Surrogate-model predictions

Calculations on a cubic HfB$_{12}$(111)/cubic LaH$_2$(111) junction with ML-r2SCAN+rVV10 yield a work per unit area to separate the interface into two free surfaces of 3.48 J/m2.
With ML-r2SCAN+rVV10, we obtain for an orthorhombic YGe$_3$(010)/hexagonal Hf$_5$Ge$_3$(10-10) junction a work per unit area to separate the interface into two free surfaces of 3.46 J/m2.
With ML-r2SCAN+rVV10, we obtain for a tetragonal TiGa$_3$(001)/CsCl-type TbZn(100) junction a work per unit area to separate the interface into two free surfaces of 2.91 J/m2.
Calculations on a trigonal CaCd$_2$Sb$_2$(0001)/rhombohedral RbYS$_2$(10-14) junction with ML-r2SCAN+rVV10 yield a work per unit area to separate the interface into two free surfaces of 0.65 J/m2.